Estimates, from a fitted model

Figure 3. Structure of RbPrS4 (rubidium praseodymium sulfide), whose ML-estimated volume per atom is 27.0 Å³.